A fitted model's guesses (not simulated directly):

When amorphous Si40Ta36Y24 oxide is calculated with ML-r2SCAN with HSE06's shift (remark: a learned potential made the glass; this method failed a lab check), the estimated Tauc bandgap E_g is 5.2 eV.

We ran ML-r2SCAN with HSE06's shift on glassy Hf24.8Mg12.8O62.4 (remark: a learned potential made the glass; this method failed a lab check) and found that its estimated Tauc bandgap E_g is 5.6 eV.